# Learned estimates of DFT results for known or invented materials (not simulated directly)

With ML-r2SCAN+rVV10, we obtain for ML ZrNCl/Pt3Sn(111) an ideal work of separation (unrelaxed) of 0.32 J/m^2.
With ML-r2SCAN+rVV10, we obtain for the (310) surface of Li6Ba2Mg in C2/m an electron work function of 2.76 eV.
Calculations on amorphous Fe43Ta36Zr21 oxide with ML-r2SCAN+rVV10 (remark: a learned potential made the glass) yield a formation energy per atom of -2.87 eV per atom.
With ML-r²SCAN, we obtain for a (021)-oriented surface of orthorhombic CaRuSn2 in Cmcm an electron work function of 3.38 eV.